Learned estimates of DFT results for materials that may not exist (not simulated directly)

ML-r2SCAN+rVV10 run on zinc scandium indium telluride ZnScInTe3 [Cmcm] finished: highest longitudinal phonon frequency at gamma = 240 cm-1
ML-r2SCAN run on Cs3Mg2SnB3O9 [C2/c] finished: highest longitudinal phonon frequency at gamma = 1437 cm-1
ML-r2SCAN+U run on NiMn2Ti3(AsO4)6 [Pmn21] finished: highest longitudinal phonon frequency at gamma = 991 cm-1
ML-r2SCAN run on yttrium molybdenum vanadium sulfide Y3MoVS7 [P63] finished: highest longitudinal phonon frequency at gamma = 385 cm-1
ML-r2SCAN run on BeSnAsP [I212121] finished: highest longitudinal phonon frequency at gamma = 557 cm-1
ML-r2SCAN run on actinium bismuth oxide Ac3BiO3 [C2/m] finished: highest longitudinal phonon frequency at gamma = 474 cm-1
ML-r2SCAN+U run on K2FeP2O7 [P-421m] finished: highest longitudinal phonon frequency at gamma = 1209 cm-1
ML-r2SCAN+rVV10 run on copper tantalum telluride Cu3TaTe4 [P-42m] finished: highest longitudinal phonon frequency at gamma = 234 cm-1
ML-r2SCAN run on lanthanum chromium mercury sulfide La6CrHg2S14 [P1] finished: highest longitudinal phonon frequency at gamma = 423 cm-1
ML-r2SCAN run on SrSi6N8 [Imm2] finished: highest longitudinal phonon frequency at gamma = 1181 cm-1
ML-r2SCAN+rVV10 run on Al2Se2O [Imm2] finished: highest longitudinal phonon frequency at gamma = 867 cm-1
ML-r2SCAN+rVV10 run on potassium lutetium scandium chloride K15Lu6Sc4Cl45 [P1] finished: highest longitudinal phonon frequency at gamma = 350 cm-1